Estimated by a model fitted to DFT

## baddeleyite (zirconium oxide), lithium substituting for zirconium adjacent to beryllium substituting for zirconium
ML-HSE06 results
remark: shallow levels aren't counted
acceptor ionization energy (−/0): 1.05 eV

## wurtzite gallium mononitride, hafnium substituting for gallium adjacent to carbon substituting for gallium
surrogate HSE06 results
remark: shallow levels aren't counted
donor level (0/+) above E_v: 3.02 eV

## monoclinic hafnium dioxide [P21/c, monoclinic], nitrogen interstitial defect adjacent to scandium substituting for hafnium
ML-estimated HSE06 results
remark: shallow levels aren't counted
transition level (4−/2−) above E_v: 3.94 eV

## 4H-carborundum [P63mc, hexagonal], indium substituting for carbon adjacent to gallium substituting for silicon
ML-HSE06 results
remark: shallow levels aren't counted
donor level (0/+) above E_v: 0.98 eV